Rough figures, taken from calculations and perturbed at random.

For reference, the approximate r²SCAN segregation energy (from the interior of InP) for As- or P-site Se at the In$_{0.5}$Al$_{0.5}$As-on-InP(001) interface (1.43 x 10^14 cm^-2) is about -0.1 eV.
Based on approximate r²SCAN, the segregation energy (from the interior of Si) for F as an interstitial at the interface of Si0.5Ge0.5 on Si(001) (1.69×10¹⁴ per cm²) (remark: the alloy is an ordered stand-in) is estimated at about 0.01 eV.
For phosphorus substituted for nitrogen at the interface of AlN grown on GaN(0001) (2.85 x 10^14 cm^-2), we find the approximate r²SCAN segregation energy (from the interior of AlN) to be about -1.5 eV.
Approximate HSE predicts the segregation energy (from the interior of In0.5Ga0.5P) for Cu_i at the In$_{0.5}$Ga$_{0.5}$P/GaAs(001) heterointerface (1.56 x 10^14 cm^-2) to be about 0.06 eV.
Within the approximate r²SCAN approximation, the segregation energy (from the interior of Si) for Be_Ge or Be_Si at the Si$_{0.5}$Ge$_{0.5}$/Si(110) interface (1.19 x 10^14 cm^-2) (remark: the alloy is an ordered stand-in) takes the value -0.52 eV.
If approximate r²SCAN is used for Sn_Ge or Sn_Si at the Ge/Si(111) interface (0.65 x 10^14 cm^-2), the resulting segregation energy (from the interior of Si) is -0.09 eV.
If you need the segregation energy (from the interior of In0.5Ga0.5As) for Si substituting for Al, Ga or In at the In$_{0.5}$Al$_{0.5}$As/In$_{0.5}$Ga$_{0.5}$As(001) interface (1.44 x 10^14 cm^-2), approximate r²SCAN gives about 0.05 eV.
This section concerns F as an interstitial at the interface of Ge on Si(001) (1.69×10¹⁴ per cm²), whose segregation energy (from the interior of Si) in approximate HSE is about -0.07 eV.
Method: approximate r²SCAN; property: segregation energy (from the interior of In0.5Al0.5P); structure: H_i at the In$_{0.5}$Al$_{0.5}$P/In$_{0.5}$Ga$_{0.5}$P(001) heterointerface (1.55 x 10^14 cm^-2); value: about -0.12 eV.
Applied to tellurium substituted for nitrogen at the interface of AlN grown on GaN(0001) (2.85 x 10^14 cm^-2), approximate r²SCAN gives the segregation energy (from the interior of AlN) as about -1.4 eV.
Next is Al- or Ga-site Cd at the AlN-on-GaN(0001) interface (2.85 x 10^14 cm^-2), where approximate r²SCAN puts the segregation energy (from the interior of GaN) at -0.1 eV.
Evaluating the segregation energy (from the interior of Si) for interfacial O_i in Si$_{0.75}$Ge$_{0.25}$/Si(001) (0.84 x 10^14 cm^-2) (remark: the alloy is an ordered stand-in; a nearly equal site gives another shift) with approximate r²SCAN gives 0.0 eV.
Estimated segregation energy (from the interior of Al0.25Ga0.75As) for H_i at the Al$_{0.25}$Ga$_{0.75}$As/GaAs(001) heterointerface (1.56 x 10^14 cm^-2) (approximate HSE): about -0.03 eV.
The approximate r²SCAN segregation energy (from the interior of GaAs) for bismuth substituted for arsenic at the interface of In$_{0.25}$Ga$_{0.75}$As grown on GaAs(001) (0.78 x 10^14 cm^-2) is about 0.03 eV.
Property: segregation energy (from the interior of Si); system: B in place of Ge or Si at the interface of Ge on Si(110) (0.8×10¹⁴ per cm²); approximate r²SCAN value: about -0.26 eV.
